# Neural-network predictions for possibly hypothetical materials

crystal, symmetry, system, functional, swap energy ΔE_swap for two nearby atoms [eV]
AgCu2GaS4, Pmn21, "Ag and Cu on each other's sites, charge: 0", ML-r2SCAN, 0.07
RuAg2, #139, "Ag and Ru on each other's sites, charge: 0", ML-r2SCAN, 0.88